# Estimates from a network trained on simulations for materials that may not exist

Within ML-DFT-r2SCAN, VB2 (space group P6/mmm) is found to have a unscreened plasma energy of free electrons of 6.37 eV.
NbAl2Zn5Ni8Pd3 (space group C2/m) was studied in ML-DFT-r2SCAN, where its unscreened plasma energy of free electrons equals 3.46 eV.
Cu6Zn3Al (space group I-4m2) was studied in ML-DFT-r2SCAN, where its unscreened plasma energy of free electrons equals 8.45 eV.
Al3AgPt5Pb2 (space group P63/mcm) was studied in ML-DFT-r2SCAN, where its unscreened plasma energy of free electrons equals 4.87 eV.
Bi3InTe4 (space group I4/mmm) was studied in ML-DFT-r2SCAN, where its unscreened plasma energy of free electrons equals 6.24 eV.
Within ML-DFT-r2SCAN, V6Rh5Ir (space group Immm) is found to have a unscreened plasma energy of free electrons of 4.98 eV.
Within ML-DFT-r2SCAN, Au5AgSb (space group P4/mmm) is found to have a unscreened plasma energy of free electrons of 7.12 eV.
Within ML-DFT-r2SCAN, Hf3ScZn14Cr (space group P-31m) is found to have a unscreened plasma energy of free electrons of 3.24 eV.
Within ML-DFT-r2SCAN, CaCoPtGe2 (space group Pm) is found to have a unscreened plasma energy of free electrons of 3.17 eV.
SCu4As2 (space group R-3m) was studied in ML-DFT-r2SCAN, where its unscreened plasma energy of free electrons equals 4.79 eV.
CuAu5As (space group P4/mmm) was studied in ML-DFT-r2SCAN, where its unscreened plasma energy of free electrons equals 6.90 eV.
Within ML-DFT-r2SCAN, MgMoC2 (space group R-3m) is found to have a unscreened plasma energy of free electrons of 3.99 eV.